Machine-learning estimates, not calculations

Pd(100) (Fm-3m)/CaSnO3(010) (Pnma) was studied in estimated r²SCAN+rVV10 (remark: this method failed a lab check: work of separation), where its interface separation energy equals 1.89 J/m2.
Within estimated r²SCAN+rVV10, YSb(100) (Fm-3m)/Ir(111) (Fm-3m) is found to have an interface separation energy of 2.82 J/m2.
the TiAl(101)–OsO2(101) interface was studied in estimated r²SCAN+rVV10 (remark: this method has passed no lab check, and failed one on pairs that react), where its work of interfacial separation per unit area equals 4.78 J/m2.
LaOF(001) (P4/nmm)/K2Te(111) (Fm-3m) was studied in estimated r²SCAN+rVV10, where its interface separation energy equals 0.37 J/m2.